Crystal & Symmetry & System & Theory & Remark & Result \\
\hline
Pd3Pb–BeTe (110) interface & - & - & ML-r²SCAN & - & interfacial energy γ 0.59 J/m2 \\
PbSnO3/CaSnO3 heterostructure grown on KNbO3(001) & - & - & an ML model of a dielectric-dependent hybrid+SOC & this method failed a lab check & VBM of PbSnO3 relative to CaSnO3 1.24 eV \\
Ta2Pt3Se8 & Pbam & Eu_{Pt} defect & ML-r2SCAN with HSE06 band edges & further charges may be stable & (+/0) donor level above the valence band 0.76 eV \\
CoLa deposited on a-ZrO2 & - & - & ML-r²SCAN & a learned potential made the glass; this method failed a lab check & eWF 3.55 eV \\
P63/mmc NiAs(10-10) on P42/nmc HfO2(001) & - & - & ML-r2SCAN+rVV10 with HSE06 band edges & this method failed a lab check & electron injection barrier 2.17 eV \\
RbW5O13 & P21 & - & ML-r2SCAN+U & - & heat of formation -2.16 eV/atom \\
K3RbAg4Te4 & P-4 & - & ML-HSE & - & estimated electronic band gap 1.43 eV \\
AgZr2Se3 & P63/mmc & - & ML-r2SCAN+rVV10 & - & heat of formation -1.16 eV/atom \\
Hf6ON5 & C2/m & (131) surface & an ML model of the study of adsorption in HSE06 (starting from r2SCAN+rVV10's structures) & - & sulfur adsorption energy calculated with the HSE06 hybrid functional -2.33 eV \\
InP/In0.4375Al0.5625As heterostructure grown on GaAs(001) & - & - & ML-HSE06+SOC & this method failed a lab check & VBM of InP relative to In0.4375Al0.5625As -0.15 eV \\
Sc6Ti48Fe14Si3Ge8 & R3m & - & ML-r²SCAN & - & estimated electronic band gap 0.00 eV \\
La0.5Y0.5Sc0.75Lu0.25O3/LaYO3 heterostructure grown on K0.5Na0.5NbO3(001) & - & - & an ML model of a dielectric-dependent hybrid+SOC & this method failed a lab check & VBM of La0.5Y0.5Sc0.75Lu0.25O3 relative to LaYO3 0.15 eV \\